Estimated by a model fitted to DFT

ML-estimated r²SCAN+rVV10 predicts that orthorhombic perovskite-structured LaGaO₃ (100) with a Cr (110) overlayer (remark: this method failed a lab check: a work of adhesion's change between two substrates) has a work of separation of 2.47 J m⁻².
ML-estimated r²SCAN+rVV10 predicts that Fm-3m Mg2Si(111) on F-43m GaSb(111)B has a work of separation of 1.16 J m⁻².